Machine-learning estimates for known or invented materials (not first-principles results)

According to ML-DFT-r2SCAN, the (0 1 1) surface of NdTm3S6 in #11 (from the bulk band edges) (remark: 4f levels left out) has an IP of 6.2 eV.